Source of all values: a machine-learned model estimating the named method's output, not calculations or measurements. Some random noise has been added.

Note that the ML-estimated r2SCAN meta-GGA impurity-modified work of separation for the interface between nickel monoaluminide (110) and CuAl2-type dinickel boride (112) containing B impurities at 3.5e14 cm⁻² (remark: not checked against measurements) is about 3.2 J/m2.
For the complex formed by a substitutional nitrogen dopant and titanium in an interstitial position (N$_{\mathrm{Si}}$–Ti$_{\mathrm{i}}$) in diamond cubic Si, the binding energy (positive if they attract) (between neutral defects) expected from ML-estimated HSE06 hybrid DFT is 2.2 eV.
Applied to substitutional In at the boundary between germanium (111) and a film of pentaniobium trisilicide (remark: an idealized interface), ML-estimated r2SCAN meta-GGA gives the solute segregation energy (energy with the dopant at its preferred interface site less that with it in the semiconductor) as -0.7 eV.
The entry for Ag on Si's site next to Ta on Si's site in zinc-blende SiGe (F-43m, an ordered alloy) records the ML-estimated HSE06 hybrid DFT binding energy of the complex for neutral defects (energy released on pairing) as about 1.3 eV.
With ML-estimated HSE06 hybrid DFT, the binding energy (positive if they attract) (between neutral defects) for a defect pair of a Hf-site vacancy and Si-site Ti in HfSiO₄ (I4₁/amd) is 2.6 eV.
Using ML-estimated HSE06 hybrid DFT, we find that the pair binding energy (neutral pair from neutral constituents, energy cost of separating the pair) for a N–Bi defect pair (NGe–BiGe) in diamond-cubic germanium is 1.3 eV.
What does ML-estimated r2SCAN+rVV10 give for the relaxed adhesion energy (work per area to split the interface, minimized over which surface keeps the impurity) of the palladium (111)/delafossite-type PtCoO2 (11-20) junction incorporating Zr at a coverage of 0.83 ML (remark: this method has passed no lab check, and failed one on pairs that react)? about 5.2 J/m2.
Question: For the copper (111)/N-terminated tantalum nitride (10-12) (tungsten carbide type) interface after the addition of 1.9e14 atoms/cm² of Ti (remark: this method has passed no lab check, and failed one on pairs that react), what is the impurity-modified work of separation in ML-estimated r2SCAN+rVV10? Answer: 2.1 J/m2.
Based on ML-estimated r2SCAN meta-GGA, the segregation energy (final minus initial energy as the dopant leaves the semiconductor interior for the best interface site) for an interstitial Na atom placed at the platinum monogermanide-on-silicon (001) interface (remark: an idealized interface) is estimated at -1.72 eV.
Going by ML-estimated r2SCAN meta-GGA, the relaxed adhesion energy (work per area to split the interface, minimized over which surface keeps the impurity) for the niobium (110)/anti-CdI2-type tantalum hemicarbide (0001) stack with Cl at 8.4 atoms per nm² between the layers (remark: not checked against measurements) should be 0.5 J/m2.
For Si substituting for Ge where niobium meets germanium (111) (remark: an idealized interface), the interface segregation energy (referenced to the dopant inside the semiconductor, negative if the best interface site attracts it) expected from ML-estimated r2SCAN meta-GGA is -0.11 eV.
The E$_{bind}$ for neutral pair from neutral constituents (energy cost of separating the pair) for Ti at the La position adjacent to Mn in an interstitial position in rhombohedral perovskite AlLaO$_{3}$, according to ML-estimated HSE06 hybrid DFT, is 3.5 eV.
The ML-estimated HSE06 hybrid DFT data give the attachment energy (one extra neutral interstitial joining a neutral cluster, positive if bound) for H at an interstitial site attached to the S2V cluster in diamond-cubic germanium (Fd-3m, no. 227) as about 2.02 eV.
With the ML-estimated HSE06 hybrid DFT functional, the binding energy (positive if they attract) (between neutral defects) for C at an interstitial site neighboring As-site Br in cubic boron monoarsenide (F-43m) works out to 1.59 eV.
